A fitted model's guesses for known or invented materials (not simulated directly)

compound	space group	method	result
NaSc3Cl8	No. 166	ML-r2SCAN+rVV10	highest plasma frequency ωp in any direction 2.46 eV
HfCaV2O6	No. 26	ML-r2SCAN+U shifted to the HSE06 gap	long-wavelength index of refraction 2.18
C12H9CdF2N3	No. 2	ML-r2SCAN+SOC	valence-band spin-splitting energy 0.00 meV
Cu3SiSe4	Pbcn	ML-r2SCAN meta-GGA	elastic constant C66 27.8 GPa
Sc6Se5	No. 12	ML-r2SCAN+rVV10	cohesive energy of the solid 5.17 eV atom⁻¹
La2CrSbO6	No. 8	ML-HSE06 hybrid DFT	refr. index 2.24
K2CdGeSe4	I-42m	ML-HSE06 hybrid DFT	predicted band gap in the presence of spin-orbit coupling 2.53 eV
NaBi2O2La6	No. 12	ML-r2SCAN meta-GGA	avg. Im ε_inter for λ from 800 to 2500 nm 22.3